# Properties predicted by machine learning for known or invented materials

Sc3PmRbSe3 [I4/mmm]; ML-r²SCAN+rVV10; bulk modulus K: 46.4 GPa
K2Ca2Mg2SiTe3 [I-42m]; ML-DD-r²SCANH with spin-orbit coupling; estimated energy gap: 1.87 eV